* a-Al0.19S0.81: ML-r2SCAN+D3 (remark: a learned potential made the glass) energy of formation -0.38 eV atom⁻¹
* amorphous As53Al34Mg13 oxide: ML-r2SCAN (remark: a learned potential made the glass) energy of formation -2.45 eV atom⁻¹
* amorphous Si81La13Al6 oxynitride with 20% N: ML-r2SCAN (remark: a learned potential made the glass) energy of formation -2.60 eV atom⁻¹
* amorphous Al66Ga34 oxynitride with 28% N: ML-r2SCAN (remark: a learned potential made the glass) energy of formation -2.28 eV atom⁻¹
* amorphous Si63Mg24La13 oxynitride with 9% N: ML-r2SCAN (remark: a learned potential made the glass) energy of formation -2.85 eV atom⁻¹
* a-Si0.06As0.21Sb0.09Se0.64: ML-r2SCAN+D3 (remark: a learned potential made the glass) energy of formation -0.12 eV atom⁻¹
* a-Ge0.29Si0.08Te0.63: ML-r2SCAN+D3 (remark: a learned potential made the glass) energy of formation 0.05 eV atom⁻¹
* amorphous Ge39Sb11Te42S8: ML-r2SCAN+D3 (remark: a learned potential made the glass) energy of formation 0.02 eV atom⁻¹
* a-Si0.64Sc0.24Ti0.12O1.88: ML-r2SCAN (remark: a learned potential made the glass) energy of formation -3.09 eV atom⁻¹
* amorphous Sc62Si19Al19 oxide: ML-r2SCAN (remark: a learned potential made the glass) energy of formation -3.39 eV atom⁻¹
* a-La0.57Si0.35Ta0.08O1.755: ML-r2SCAN (remark: a learned potential made the glass) energy of formation -3.43 eV atom⁻¹
* a-As–Sb–Se (50 at.% As, 10 at.% Sb and 40 at.% Se): ML-r2SCAN+D3 (remark: a learned potential made the glass) energy of formation 0.01 eV atom⁻¹
* a-TiSiTaOxNy (Ti:Si:Ta = 56:27:17, O:N = 63:37): ML-r2SCAN (remark: a learned potential made the glass) energy of formation -2.16 eV atom⁻¹
* a-SiTiOxNy (Si:Ti = 95:5, O:N = 86:14): ML-r2SCAN (remark: a learned potential made the glass) energy of formation -2.61 eV atom⁻¹
* a-Ga0.23Si0.14S0.63: ML-r2SCAN+D3 (remark: a learned potential made the glass) energy of formation -0.65 eV atom⁻¹
* a-Si0.63Y0.27Sr0.1O1.765: ML-r2SCAN (remark: a learned potential made the glass) energy of formation -3.21 eV atom⁻¹
* a-SiAlScOxNy (Si:Al:Sc = 68:24:8, O:N = 80:20): ML-r2SCAN (remark: a learned potential made the glass) energy of formation -2.58 eV atom⁻¹
* a-Ge0.41As0.2S0.39: ML-r2SCAN+D3 (remark: a learned potential made the glass) energy of formation -0.08 eV atom⁻¹
* amorphous Si70Mg30 oxynitride with 39% N: ML-r2SCAN (remark: a learned potential made the glass) energy of formation -2.13 eV atom⁻¹
* a-AlSiOxNy (Al:Si = 79:21, O:N = 91:9): ML-r2SCAN (remark: a learned potential made the glass) energy of formation -2.88 eV atom⁻¹
* a-TaSiYScOxNy (Ta:Si:Y:Sc = 44:36:16:4, O:N = 60:40): ML-r2SCAN (remark: a learned potential made the glass) energy of formation -2.27 eV atom⁻¹
* amorphous As34S51Te15: ML-r2SCAN+D3 (remark: a learned potential made the glass) energy of formation -0.02 eV atom⁻¹
* a-Ge0.2As0.34Se0.23S0.23: ML-r2SCAN+D3 (remark: a learned potential made the glass) energy of formation -0.08 eV atom⁻¹
* amorphous La57Si43 oxynitride with 5% N: ML-r2SCAN (remark: a learned potential made the glass) energy of formation -3.32 eV atom⁻¹
* a-Ga0.09Ge0.18Sb0.08Se0.65: ML-r2SCAN+D3 (remark: a learned potential made the glass) energy of formation -0.27 eV atom⁻¹
* a-Te0.11S0.89: ML-r2SCAN+D3 (remark: a learned potential made the glass) energy of formation 0.06 eV atom⁻¹
* a-Al0.55Ti0.17Ga0.15Sc0.13O1.585: ML-r2SCAN (remark: a learned potential made the glass) energy of formation -3.07 eV atom⁻¹
* a-SiLaTaOxNy (Si:La:Ta = 48:31:21, O:N = 60:40): ML-r2SCAN (remark: a learned potential made the glass) energy of formation -2.40 eV atom⁻¹
* a-Si0.84Sr0.16O1.84: ML-r2SCAN (remark: a learned potential made the glass) energy of formation -2.98 eV atom⁻¹
* a-Ga0.14Sb0.23Te0.48Se0.15: ML-r2SCAN+D3 (remark: a learned potential made the glass) energy of formation -0.15 eV atom⁻¹
* a-Al0.67Sc0.22La0.06Si0.05O1.525: ML-r2SCAN (remark: a learned potential made the glass) energy of formation -3.28 eV atom⁻¹
* amorphous La65Ge26Ta9 oxynitride with 14% N: ML-r2SCAN (remark: a learned potential made the glass) energy of formation -2.91 eV atom⁻¹